Learned estimates of DFT results (not simulated directly)

ScHfAl4 (P4/mmm) by ML-r2SCAN => RMS Fermi velocity 6.0 ×10⁵ m/s
Y₃PdC₄ (No. 71) by ML-r2SCAN => RMS Fermi velocity 4.2 ×10⁵ m/s
Hf3Zr3SnAs2 (P-62m) by ML-r2SCAN => RMS Fermi velocity 3.3 ×10⁵ m/s
InGa6Bi2Au12 (C2/c) by ML-r2SCAN => RMS Fermi velocity 7.1 ×10⁵ m/s
EuGeBi (P4/nmm) by ML-r2SCAN+rVV10 => RMS Fermi velocity 5.5 ×10⁵ m/s
LaFe4Al6 (Pca21) by ML-r2SCAN => RMS Fermi velocity 2.2 ×10⁵ m/s
PdAg₂Ga₃ (No. 191) by ML-r2SCAN => RMS Fermi velocity 10 ×10⁵ m/s
LaGaGe (No. 109) by ML-r2SCAN => RMS Fermi velocity 4.6 ×10⁵ m/s